A fitted model's guesses (not calculations):

* TaRb2Cl6 in #139: ML-r²SCAN+rVV10 elastic constant (C66) 8.5 GPa
* GaZn3MgDySrSi in #107: ML-r²SCAN elastic constant (C66) 43.0 GPa
* Ga2Pt5Si in #140: ML-r²SCAN elastic constant (C66) 70.7 GPa
* Zn3Al4 in #71: ML-r²SCAN elastic constant (C66) 32.2 GPa
* IrBaGe2 in #63: ML-r²SCAN elastic constant (C66) 25.5 GPa
* VBiSe2 in #5: ML-r²SCAN elastic constant (C66) 17.5 GPa
* GaRuCr in #107: ML-r²SCAN elastic constant (C66) 121.0 GPa
* Co2N4H12SO4 in #114: ML-r²SCAN+rVV10 elastic constant (C66) 15.5 GPa